At the ML-HSE06 level, a-Si$_{0.66}$Al$_{0.34}$O$_{0.934}$N$_{0.597}$ (remark: a learned potential made the glass) shows an estimated electronic band gap taking tail states into account of 4.5 eV. At the ML-HSE06 + spin-orbit coupling level, ZnS0.375Se0.625/Si0.125Ge0.875 on ZnSe(001) (remark: this method failed a lab check) shows a valence band step from Si$_{0.125}$Ge$_{0.875}$ to ZnS$_{0.375}$Se$_{0.625}$ of -1.6 eV. According to ML-HSE06, Ni$_{2}$Gd$_{3}$PrBa$_{2}$S$_{10}$ (#2) (remark: 4f levels left out) has an estimated band gap of 2.0 eV. At the ML-r2SCAN level, a-(ZrO$_{2}$)$_{0.574}$(WO$_{3}$)$_{0.362}$(Bi$_{2}$O$_{3}$)$_{0.064}$ (remark: a learned potential made the glass) shows a static dielectric constant ε$_{0}$ of 18. According to ML-HSE06, the rubidium cobalt chloride Rb$_{2}$CoCl$_{5}$ (#44) has an estimated band gap of 2.1 eV. According to ML-r2SCAN+rVV10, Cu3Si2Bi3 (P63/mmc) has an estimated band gap of 0.0 eV. At the ML-r2SCAN level, the tantalum chromium cobalt selenide Ta$_{9}$CrCo$_{2}$Se$_{18}$ (#200) shows a formation energy per atom of -0.8 eV/atom. According to ML-r2SCAN+U, Ba$_{6}$Al$_{2}$SiMo$_{3}$O$_{18}$ (#14) has a shear modulus of elasticity of 72 GPa. At the ML-r2SCAN level, a-Hf$_{0.57}$Al$_{0.43}$O$_{1.482}$N$_{0.202}$ (remark: a learned potential made the glass) shows a static dielectric constant ε$_{0}$ of 16. At the ML-r2SCAN level, a dilute Si solute in Sn (I41/amd) shows an enthalpy of dissolution of the solute from its elemental form of 0.9 eV. At the ML model of the study of a defect (r2SCAN, against HSE06's band edges, with one trapped carrier's self-interaction removed) level, Al on Si's site in ZrSiO4 (I41/amd) (remark: further charges may be stable) shows a defect formation energy E$_{f}$ (E$_{F}$ at midgap, most favorable chemical potentials) of 0.0 eV. According to ML-r2SCAN, the (10-10) face of lithium magnesium selenide Li$_{6}$MgSe$_{4}$ (#186) has a VBM depth below vacuum of 4.9 eV. According to ML-HSE06, the silver palladium yttrium oxide Ag$_{3}$PdY$_{3}$O$_{8}$ (#12) has an estimated band gap of 2.4 eV. According to an ML model of a dielectric-dependent hybrid + spin-orbit coupling, Sr$_{0.5}$Pb$_{0.5}$Zr$_{0.75}$Ti$_{0.25}$O$_{3}$/NaSbO$_{3}$, strained to Ca$_{0.5}$Pb$_{0.5}$TiO$_{3}$ (001) (remark: this method failed a lab check) has a conduction band step from Sr$_{0.5}$Pb$_{0.5}$Zr$_{0.75}$Ti$_{0.25}$O$_{3}$ to NaSbO$_{3}$ of -1.8 eV. According to ML-r2SCAN with HSE06 band edges, Zr$_{5}$Te$_{4}$ on top of AlN(0001) (remark: this method failed a lab check) has an electron barrier height of 1.7 eV. At the ML-r2SCAN level, crystalline Pb3Ir on amorphous HfO2 (remark: a learned potential made the glass) shows an unrelaxed W$_{sep}$ of 0.3 J m⁻². At the ML-HSE06 + spin-orbit coupling level, AlSb$_{0.6875}$As$_{0.3125}$/AlSb$_{0.875}$As$_{0.125}$, strained to InAs (001) (remark: this method failed a lab check) shows a valence band step from AlAs$_{0.125}$Sb$_{0.875}$ to AlAs$_{0.3125}$Sb$_{0.6875}$ of -0.1 eV. At the ML-r2SCAN level, the silver zinc indium telluride AgZn$_{2}$InTe$_{4}$ (#82) shows an electronic contribution to the dielectric constant from r2SCAN of 9. At the ML-r2SCAN+rVV10 with HSE06 band edges level, ZnSnAs$_{2}$(101) grown on TaBO$_{4}$(100) shows a valence band step from TaBO$_{4}$ to ZnSnAs$_{2}$ of 4.0 eV. According to an ML model of a learned potential, a-(MgO)$_{0.843}$(La$_{2}$O$_{3}$)$_{0.124}$(TiO$_{2}$)$_{0.034}$ has a density of 4.1 g/cm^3. At the ML-r2SCAN level, the (001) face of ruthenium manganese germanide Ru$_{2}$MnGe (#123) shows a vacuum work function of 4.5 eV. According to ML-r2SCAN, the calcium tin germanide CaSnGe (#164) has an unscreened plasma frequency of 1.5 eV. According to ML-HSE06, Nb2MoN4 (Pnma) has an estimated band gap of 0.0 eV. According to ML-DD-RSH-CAM, a Te dopant on a P site in Bi$_{2}$Sr$_{6}$SbP (#14) (remark: further charges may be stable) has a donor level (+1/0) above E$_{v}$ of 1.4 eV.